Estimates, from a fitted model

For each compound: ML-estimated relative permittivity; ML-estimated thermal conductivity [W/(m K)]
Ba2Hf3Mg2Nb4O20: 33.3 1.6
CoTeReO$_{6}$: 11.7 2.2
KSCO: 6.2 1.5
Y2SiPbWO9: 20.3 1.7
Nd$_{2}$MgSnO$_{6}$: 17.7 3.6
MgSnO$_{3}$ (space group #167): 10.8 12
PdMnS$_{2}$: 15.3 3.7
Ca$_{2}$LiIO$_{6}$: 13.2 2.3
Sr$_{4}$Tl$_{3}$YO$_{10}$: 18.6 1.3
Li3.12AsSSe3: 8.8 1.5
B$_{3}$NaO$_{9}$Sr$_{4}$: 10.7 1.5
Na$_{1.7}$Ag$_{0.3}$MoO$_{4}$: 7.4 1.4
TaTiBiO$_{6}$: 106 1.6
Ca$_{0.4}$Sr$_{1.6}$ZnSi$_{2}$O$_{7}$: 8.7 1.9
KSGeN (space group Pbcm): 9.1 3.4
AsTlS2O7: 12.7 1.3
EuScSi2O7: 9.9 4.6
YTa$_{3}$S$_{6}$: 17.3 4.2
Tl4EuS2CrSe3: 23.4 0.51
NaBiCrWO$_{8}$: 25.5 1.4
Sr$_{3}$CaNb$_{2}$O$_{9}$: 32.8 2.1
Ba$_{2}$NbInLa$_{0.0342}$B$_{0.0018}$O$_{6.05}$: 29.8 3.4
Hf$_{3}$Cr$_{2}$Bi$_{4}$N$_{12}$: 46.4 3.0
Eu$_{0.4}$Ba$_{0.6}$O: 29.1 1.6